Estimated by a model fitted to DFT

Crystal; Functional; Remark; W_sep [J/m^2]
hexagonal CuAlO₂ (10-10) with a CrB₄ (101) overlayer; ML-predicted r2SCAN+rVV10; this method failed a lab check: work of separation; 1.13
Pbcm TlF(001) on Ibam SiS2(100); ML-predicted r2SCAN+rVV10; -; 0.15
Fe₃C (110) with a ScRh₃ (111) overlayer; ML-predicted r2SCAN+rVV10; -; 4.35
Mo(110) on Na2O(110) (antifluorite structure); ML-predicted r2SCAN+rVV10; this method failed a lab check: a work of adhesion's change between two substrates; 1.51
Pm-3n Mo3Si(100) on Pnma Ca2Si(001); ML-predicted r2SCAN+rVV10; this method failed a lab check: work of separation; 2.32
RbBr (100) with a MoGe₂ (101) overlayer; ML-predicted r2SCAN+rVV10; this method failed a lab check: work of separation; 0.51
LiZn (100) with a WC (10-10) overlayer; ML-predicted r2SCAN+rVV10; -; 2.63
ScSi (001) with a TaS₂ (0001) overlayer; ML-predicted r2SCAN+rVV10; -; 1.38
AlAs (110) with a RuIn₃ (101) overlayer; ML-predicted r2SCAN+rVV10; -; 1.42
Bi₃Se₄ (0001) with an IrGe (011) overlayer; ML-predicted r2SCAN+rVV10; -; 1.12
ZrSi (111) covered by CuZn (110); ML-predicted r2SCAN+rVV10; this method has passed no lab check, and failed one on pairs that react; 2.68
BaNiF₆ (11-20) with a NiSi (001) overlayer; ML-predicted r2SCAN+rVV10; this method failed a lab check: work of separation; 2.44
GaO₂H (100) with a Pb (111) overlayer; ML-predicted r2SCAN+rVV10; this method failed a lab check: work of separation; 0.4
TmOI (001) with a WP₂ (021) overlayer; ML-predicted r2SCAN+rVV10; this method failed a lab check: work of separation; 0.18
BaO (110) covered by CoAl (110); ML-predicted r2SCAN+rVV10; this method failed a lab check: a work of adhesion's change between two substrates; 1.14
R-3m Sb(0001) on Fm-3m Cs2TeBr6(111); ML-predicted r2SCAN+rVV10; this method failed a lab check: work of separation; 0.23
BaAu₂P₄ (001) with a TaB₂ (10-12) overlayer; ML-predicted r2SCAN+rVV10; this method failed a lab check: work of separation; 3.07
Pd₃Te₂ (010) with a Pt (110) overlayer; ML-predicted r2SCAN+rVV10; -; 3.21
Tb₂O₂Te (101) with a Ca₃WO₆ (001) overlayer; ML-predicted r2SCAN+rVV10; -; 1.46
BeO (10-10) with a NbB (010) overlayer; ML-predicted r2SCAN+rVV10; this method failed a lab check: work of separation; 1.46
Mo (110) with an AlB2-type YSi₂ (11-20) overlayer; ML-predicted r2SCAN+rVV10; -; 3.42
TaBO₄ (110) with an AlO₂H (100) overlayer; ML-predicted r2SCAN+rVV10; -; 1.04
LaZn₅ (11-21) with a CaTi₂O₄ (010) overlayer; ML-predicted r2SCAN+rVV10; -; 1.73
AlN (10-10) with a CsCuO (110) overlayer; ML-predicted r2SCAN+rVV10; -; 0.73